# Predictions of a model fitted to DFT for possibly hypothetical materials (not simulated directly)

Q: What does ML-r2SCAN+rVV10 give for Ru(0001) bonded to β-gallia-structured Ga2O3(100) (remark: this method failed a lab check)?
A: The work of separation is 1.14 J/m².

Task: estimate the ML-r2SCAN meta-GGA result for the (10-2) facet of AgCaBa (space group P21/c).
Answer: work function 2.47 eV

Q: What does ML-r2SCAN+rVV10 with HSE06 band edges give for orthorhombic K2PtS2(011) on a cubic PbS(110) substrate?
A: The valence offset (film less substrate) is -0.27 eV.

Task: estimate the ML-HSE06 hybrid DFT result for amorphous As45Si12Ge10Se33 (remark: a learned potential made the glass).
Answer: estimated gap without tail states 1.96 eV

Q: What does ML-HSE06 hybrid DFT give for Tb2La2SrO7 (space group Cmcm) (remark: 4f levels left out)?
A: The estimated band gap is 5.03 eV.

Task: estimate the ML-r2SCAN meta-GGA result for the interface between WC and AlAs(001).
Answer: interface energy 2.81 J/m²

Task: estimate the ML-r2SCAN meta-GGA result for TbS (space group Fm-3m) (remark: 4f levels left out).
Answer: estimated band gap 0.00 eV

Q: What does ML-RPBE give for the (100) facet of Nb4SiN3 (space group Pm-3m)?
A: The adsorption energy of N by RPBE is -0.73 eV.

Q: What does ML-r2SCAN+D3 give for Ga–Si–S glass (2 at.% Ga, 10 at.% Si and 88 at.% S) (remark: a learned potential made the glass)?
A: The formation energy is -0.17 eV/atom.

Q: What does ML-r2SCAN+rVV10 give for zinc gallium indium oxide glass (Zn0.39Ga0.34In0.27O1.305) (remark: a learned potential made the glass)?
A: The density is 5.84 g/cm³.

Q: What does ML-HSE06 + spin-orbit coupling give for In0.875Ga0.125As/In0.3125Al0.6875P, strained to InP (001) (remark: this method failed a lab check)?
A: The hole barrier from the first layer into the second is 0.64 eV.

Task: estimate the ML-r2SCAN meta-GGA result for the (20-1) facet of ThCu2K2Te4 (space group C2/m).
Answer: ionization potential 3.61 eV

Q: What does ML-r2SCAN meta-GGA give for the (0001) facet of Ni2K2Si2O7 (space group P63/mcm)?
A: The ionization potential is 2.91 eV.

Task: estimate the ML model of the study of adsorption in HSE06 (starting from r2SCAN's structures) result for the (01-12) facet of TiTl2As2O6 (space group P-3m1).
Answer: adsorption energy of H by HSE06 0.49 eV

Q: What does ML-r2SCAN meta-GGA give for Sr3Gd2S2 (space group R-3m)?
A: The resistivity at 300 K is 59 μΩ cm.

Q: What does ML-r2SCAN meta-GGA give for the interface between Y and InAlP2(001)?
A: The interface energy is -3.17 J/m².

Task: estimate the ML-r2SCAN with HSE06 band edges result for S vacancy in ZrV4S8 (space group P63/mmc) (remark: further charges may be stable).
Answer: transition level above valence band (0/-1) 0.89 eV

Task: estimate the ML-r2SCAN meta-GGA result for As6Pd14Pt7Se6 (space group C2/m).
Answer: resistivity at 300 K 64 μΩ cm

Task: estimate the ML-r2SCAN+rVV10 with HSE06 band edges result for a Ca_{Sn} center in SnGeTe2 (space group R3m) (remark: further charges may be stable).
Answer: transition level above valence band (0/-1) 0.27 eV

Task: estimate the ML-RPBE result for the (010) surface of MoRe4Pt4 (space group Cm).
Answer: adsorption energy of Cl by RPBE -1.26 eV

Task: estimate the ML-r2SCAN meta-GGA result for In and Cr on each other's sites in CrIn2S4 (space group C2/m) (charge: 0).
Answer: energy to exchange two nearby atoms 0.35 eV

Q: What does ML-DD-RSH-CAM give for a Cr_{Cu} center in CuBSe2 (space group Pna21) (remark: further charges may be stable)?
A: The transition level above valence band (+1/0) is 1.05 eV.

Q: What does ML-r2SCAN meta-GGA give for the (130) facet of HfO2 (space group C2/c)?
A: The surface energy is 1.21 J/m2.

Q: What does ML-r2SCAN meta-GGA give for Co6Ga3Cr4Sc2Ge (space group P312)?
A: The bulk modulus is 132 GPa.